Provenance: each value below was estimated by a machine-learned model emulating the named method, and none was calculated or measured. Some random noise has been added.

Turning to one boron atom in place of a host Si atom in the interfacial region of amorphous Mg₀.₈Al₀.₂O₁.₁/Si(001) (remark: an idealized interface; a learned potential made the glass), the ML-predicted r²SCAN interfacial dopant segregation energy amounts to -0.6 eV.
The ML-predicted r²SCAN value of the segregation energy (minimum dopant energy over interface sites minus its energy within the semiconductor) for antimony substituting for Ge at the Ca₅Si₃/Ge(001) interface (remark: an idealized interface) is -1.10 eV.
Going by ML-predicted r²SCAN, the segregation energy per dopant atom for the phosphorus-on-Ge substitution at the boundary between Ge(110) and a film of ZrGe₂ (remark: an idealized interface) should be -1.53 eV.
According to ML-predicted r²SCAN, the segregation energy (final minus initial energy as the dopant leaves the semiconductor interior for the best interface site) for the W_i defect sitting between the LaOs₂ (relaxed from COD 1537874) film and the Si(111) surface (remark: an idealized interface) equals -1.5 eV.
The ML-predicted r²SCAN number for the bulk-to-interface segregation energy of an extra manganese atom between lattice sites at the buried interface of Y-covered Si(111) (remark: an idealized interface) is -0.6 eV.
Here the segregation energy (minimum dopant energy over interface sites minus its energy within the semiconductor) for the Yb (fcc)/Si(001) interface with hydrogen at an interstitial site (remark: an idealized interface) is given by ML-predicted r²SCAN as about -1.1 eV.
Next is the tungsten interstitial in the interfacial region of Ti₃Pd₅/Si(110) (remark: an idealized interface), where ML-predicted r²SCAN puts the energy of segregation (dopant at the optimal interface site minus dopant in the semiconductor) at -1.56 eV.
For a system consisting of the C_Si substitutional defect in the interfacial region of ZrW₂/Si(110) (remark: an idealized interface), the ML-predicted r²SCAN interfacial dopant segregation energy is -0.81 eV.
In this work, the interfacial segregation energy for zinc on a host lattice site located at the Si(111)/Yb₃Ge₅ boundary (remark: an idealized interface) at the ML-predicted r²SCAN level is -1.20 eV.
